Machine-learning estimates, not calculations

We ran ML-predicted HSE06 on the Hf monovacancy as a nearest neighbour of substitutional Cu on the Hf site in m-HfO2 and found that its fixed-charge binding energy (q = -2) is 1.24 eV.
When a nearest-neighbor pair of a chromium atom at an interstitial site and the silicon vacancy in alpha-quartz SiO2 is calculated with surrogate HSE06, the binding energy (positive if they attract) (v_Si(0) + Cr_i(+1) → v_Si–Cr_i(+1)) is 5 eV.